Machine-learning estimates, not calculations

We ran ML-estimated r2SCAN on niobium interstitial migration in indium(III) phosphide (InP) [F-43m] (zinc-blende, 5+ charge state) and found that its migration barrier is 2.64 eV.
When phosphorus interstitial migration in silicon carbide (SiC) [F-43m] (3C, 1- charge state) is calculated with surrogate HSE06, the migration barrier is 1.67 eV.
When nickel interstitial migration in STO (SrTiO3) [I4/mcm] (tetragonal, 2+ charge state) is calculated with ML-estimated r2SCAN, the migration barrier is 2.06 eV.
We ran surrogate r2SCAN on cobalt interstitial migration in yttria (Y2O3) [Ia-3] (bixbyite, neutral charge state) and found that its migration barrier is 0.87 eV.
We ran ML-estimated r2SCAN on germanium interstitial migration in scandia (Sc2O3) [Ia-3] (bixbyite, neutral charge state) and found that its migration barrier is 1.15 eV.
We ran ML-predicted HSE06 on Au migration by the interstitial mechanism in LaAlO3 [R-3c] (rhombohedral, charge +3) and found that its migration barrier is 2.14 eV.
When fluorine interstitial migration in titania (TiO2) [P4_2/mnm] (rutile, 1- charge state) is calculated with ML-estimated HSE06, the migration barrier is 0.61 eV.
We ran estimated r2SCAN on Pd migration by the interstitial mechanism in HfO2 [P21/c] (monoclinic, charge 0) and found that its migration barrier is 2.34 eV.